Machine-learning estimates, not calculations

Task: estimate the estimated r2SCAN+rVV10 result for Fm-3m Al(111) on Pnma Co2Si(001).
Answer: work of separation per unit area 3.68 J m-2

Task: estimate the estimated r2SCAN+rVV10 result for a VIr3 (110) (Pm-3m)/Mo (110) (Im-3m) junction.
Answer: work of separation per unit area 5.58 J m-2

Q: What does estimated r2SCAN+rVV10 give for a Pt5Se4 (001) (P21/c)/Nb2GaC (10-10) (P63/mmc) junction?
A: The work of separation per unit area is 1.68 J m-2.

Q: What does estimated r2SCAN+rVV10 give for a Lu (0001) (P63/mmc)/Ti2N (110) (P42/mnm) junction?
A: The work of separation per unit area is 3.43 J m-2.

Q: What does estimated r2SCAN+rVV10 give for an Os (10-11) (P63/mmc)/Ti3Ge (101) (I-4) junction?
A: The work of separation per unit area is 5.61 J m-2.

Q: What does estimated r2SCAN+rVV10 give for a NbSe2 (0001) (P63/mmc)/BiTi8O7 (010) (Cmmm) junction?
A: The work of separation per unit area is 1.33 J m-2.

Task: estimate the estimated r2SCAN+rVV10 result for a GaAs (100) (F-43m)/NaInS2 (10-14) (R-3m) junction.
Answer: work of separation per unit area 0.71 J m-2

Q: What does estimated r2SCAN+rVV10 give for Ba (110) in contact with AlN (11−20) (remark: this method failed its lab check)?
A: The interface separation energy is 1.19 J m-2.

Task: estimate the estimated r2SCAN+rVV10 result for a NbB2 (10-11) (P6/mmm)/MgPSe3 (0001) (R-3) junction (remark: this method failed a lab check: work of separation).
Answer: work of separation per unit area 0.47 J m-2

Task: estimate the estimated r2SCAN+rVV10 result for a Cr5B3 (101) (I4/mcm)/PrMg (110) (Pm-3m) junction.
Answer: work of separation per unit area 3.43 J m-2

Task: estimate the estimated r2SCAN+rVV10 result for a Mo2N (001) (I41/amd)/BaZrN2 (001) (P4/nmm) junction (remark: this method failed a lab check: work of separation).
Answer: work of separation per unit area 0.92 J m-2

Q: What does estimated r2SCAN+rVV10 give for P-3m1 Sb2Te(0001) on I41/amd Mo2N(101)?
A: The work of separation per unit area is 2.78 J m-2.